Calculated results with some random noise added

C on O's site in monoclinic HfO2 (P21/c) was studied in approximate HSE06 (remark: the host may rearrange around C_O(+6); C_O(+6) may not be converged), where its +6/+4 thermodynamic level (from VBM) equals 2.1 eV.